# Estimates from a network trained on simulations (not simulated directly)

* β-(AlxIn1−x)2O3 (x = 0.75)/β-(AlxGa1−x)2O3 (x = 0.375) heterojunction on β-Al0.5In0.25Ga1.25O3(−201): an ML model of a dielectric-dependent hybrid with spin–orbit coupling (remark: this method failed a lab check) CBO (β-Al0.75Ga1.25O3 − β-Al1.5In0.5O3) -0.46 eV
* Al3Pt4Ba2(132) slab (Cmce): ML-r²SCAN surface energy per unit area 0.78 J/m²
* MgLi6As4 (P-6m2), (11-20) surface: ML-r²SCAN WF 3.55 eV
* Cs2BaWO5 (C2/c): ML-HSE predicted energy gap 4.44 eV
* Na2SiSeS2 (Cc): ML-HSE E_form -1.07 eV atom⁻¹
* Mg2Au deposited on AlGaN2 (000-1): ML-r2SCAN with HSE06 band edges (remark: this method failed a lab check) Schottky barrier height for electrons 1.88 eV
* Mg (0001)–PdSe2 monolayer interface: ML-r2SCAN+rVV10 with HSE06 band edges (remark: this method failed a lab check) Schottky barrier height for electrons 0.91 eV
* In3O3N (R-3m), N_In defect: ML-r2SCAN with HSE06 band edges (remark: further charges may be stable) ε(-1/0) − E_v 1.83 eV
* Ca9Ge2Mo2O17 (I4/mmm): ML-r²SCAN high-frequency dielectric constant ε_∞ (r2SCAN) 4.29
* Cd0.5625Mg0.4375Te/Cd0.75Mg0.25Te on CdTe(001): ML-HSE06 with spin–orbit coupling (remark: this method failed a lab check) CBO (Cd0.75Mg0.25Te − Cd0.5625Mg0.4375Te) -0.19 eV
* Si0.68La0.32O1.84 glass: ML-r2SCAN+rVV10 (remark: a learned potential made the glass) per-atom formation energy -3.26 eV atom⁻¹
* ζ-V4C3: ML-GGA-PBEsol room-temperature resistivity 28.4 μΩ cm
* B0.83Si0.17O1.58 glass: ML-r2SCAN with HSE06's shift (remark: a learned potential made the glass; this method failed a lab check) predicted Tauc bandgap E_g 8.05 eV
* Ga2Zn10Ca (Fmmm): ML-r²SCAN plasma frequency 5.95 eV
* Mn2CuSe4 (Fd-3m): ML-r2SCAN+rVV10 E_form -0.64 eV atom⁻¹
* V5N2(110) slab (C2/c): ML-r2SCAN+rVV10 WF 3.80 eV
* KxAg1−xTaO3 (x = 0.5)/PbTiO3 heterojunction on LaGaO3(001): an ML model of a dielectric-dependent hybrid with spin–orbit coupling (remark: this method failed a lab check) VBO (K0.5Ag0.5TaO3 − PbTiO3) -0.88 eV
* Ag alloyed with Sb (T = 450 K): ML-r²SCAN segregation free energy at grain boundaries (ΔF_seg) -0.19 eV
* Ga0.06Te0.94 glass: ML-r2SCAN+D3 (remark: a learned potential made the glass) ΔE_form 0.07 eV atom⁻¹
* Ga2ZnFe6 (Fmmm): ML-r²SCAN plasma frequency 5.47 eV
* Ce2LiKSe4 (Cmcm): ML-r2SCAN and r2SCAN+rVV10 clamped-ion dielectric permittivity ε(∞) 5.26
* LaSb2O6 (P-31m): ML-r²SCAN predicted energy gap 0.00 eV
* tin(II) fluoride(110) slab (Pnma): ML-r2SCAN+rVV10 surface energy per unit area 0.29 J/m²
* Cd3Li5As3O9 (R-3), As–Cd antisite pair, charge: 0: ML-r²SCAN site-exchange energy for two neighboring atoms 2.27 eV